ZnPS2 in Cmmm by ML-r2SCAN+rVV10 -> hole eff. mass 0.64 m₀
HgAs2O6 in P-31m by ML-G0W0 with spin-orbit coupling -> estimated band gap Eg 2.94 eV
Ag2Mg3B2Al in P4/mmm by ML-r2SCAN -> unscreened plasma frequency 5.60 eV
Be8InGa3Ni4 in C2/m by ML-r2SCAN -> ΔHf -0.17 eV atom⁻¹
InSbTe in Pm, Te vacancy by ML-HSE06 (remark: further charges may be stable) -> acceptor ionization energy (0/-) 1.06 eV
calcium metaantimonate in P-31m, (0001) surface, from the bulk band edges by ML-HSE06 -> ionization energy 6.68 eV
Rb4EuBr6 in R-3c by ML-r2SCAN+rVV10 -> estimated band gap Eg 1.13 eV
cubic TiN(100)/hexagonal NbN(10-11) by ML-r2SCAN+rVV10 (remark: this method failed a lab check) -> W_sep 3.32 J/m2
MgNi3B in Pm-3m, neutral Ni monovacancy (V_Ni), Ni-rich by ML-r2SCAN -> ΔEf 1.02 eV
Al5MoZn4 in P4/mmm by ML-r2SCAN -> unscreened plasma frequency 5.46 eV
La3ZrAl8SbPt2 in R3m by ML-r2SCAN -> shear modulus 56 GPa
ZnGaCr4S8 in R32, (11-20) surface by ML-r2SCAN -> WF 5.21 eV
V12Sn3Ge in Pmmm, (001) surface by ML-RPBE -> ΔE_H (RPBE) -0.93 eV
YGa3N4 in Cm by ML-r2SCAN -> ΔHf -0.77 eV atom⁻¹
YGeSe in P4/nmm, neutral Se monovacancy (V_Se), Se-rich by ML-r2SCAN -> ΔEf 3.10 eV
VRuAs in F-43m, O dopant on an As site (O_As) by ML-r2SCAN with HSE06 band edges (remark: further charges may be stable) -> (+/0) charge transition level above the VBM 0.33 eV